At the ML-RPBE level, the (1 3 0) facet of RhIr5Ga6 (No. 65) shows a RPBE-calculated hydrogen adsorption energy ΔE_H* of -0.4 eV.
At the ML-r2SCAN level, the (0001) facet of Zr3TaSe8 (No. 160) shows a H adsorption energy (r2SCAN) of 0.6 eV.
At the ML model of the study of adsorption in HSE06 (starting from r²SCAN's structures) level, the (2 3 0) facet of Au2TaF3 (No. 6) shows a ΔE_ads(H2O) at the HSE06 level of -0.8 eV.
According to an ML model of the study of adsorption in HSE06+D4 (starting from r²SCAN+rVV10's structures), the (0 0 1) facet of ScGe3N4 (No. 44) has a hydrogen adsorption energy E_ads at the HSE06-D4 level of -0.8 eV.
According to ML-r2SCAN, the (1 0 3) facet of Zn3Si2Ni2Pd6Au (No. 115) has an O adsorption energy (r2SCAN) of -0.3 eV.
According to ML-RPBE, the (1 1 0) facet of Fe5As2 (No. 72) has a RPBE-calculated adsorption energy E_ads for CH3 of 0.8 eV.
At the ML-r2SCAN level, the (110) surface of LaPdIn4 (Pmn21) shows a H adsorption energy (r2SCAN) of -0.3 eV.
At the ML-RPBE level, the (0 1 0) facet of CeBi7B14As2Se48 (No. 12) shows a RPBE-calculated hydrogen adsorption energy ΔE_H* of 0.4 eV.
At the ML-RPBE level, the (01-15) facet of MgMn3Pd8Pt4 (No. 166) shows a RPBE-calculated chlorine adsorption energy ΔE_Cl* of -1.0 eV.
According to ML-RPBE, the (3 2 -1) facet of Ga9Ge2SnBiAs5 (No. 5) has a RPBE-calculated nitrogen adsorption energy ΔE_N* of 0.9 eV.
At the ML model of the study of adsorption in HSE06+D4 (starting from r²SCAN's structures) level, the (1 1 0) facet of W4Ir5 (No. 139) shows an oxygen adsorption energy E_ads at the HSE06-D4 level of -1.3 eV.
At the ML-r2SCAN level, the (11-20) surface of Ni2Ir9Ru3 (P3m1) shows a COOH adsorption energy using the regularized-restored SCAN (r²SCAN) functional of -1.7 eV.
At the ML-RPBE level, the (1 0 1) facet of BaIr2In4 (No. 62) shows a RPBE-calculated adsorption energy E_ads for CO of -1.9 eV.
According to ML-RPBE, the (10-10) facet of Zr2Si (No. 194) has a RPBE-calculated hydrogen adsorption energy ΔE_H* of -1.1 eV.
At the ML-RPBE level, the (0001) facet of Y2Ir3N (No. 166) shows a RPBE-calculated hydrogen adsorption energy ΔE_H* of -0.7 eV.
At the ML model of the study of adsorption in HSE06 (starting from r²SCAN's structures) level, the (0001) facet of LiZrTiNbC2S2 (No. 160) shows an E_ad of H using HSE06 of 0.8 eV.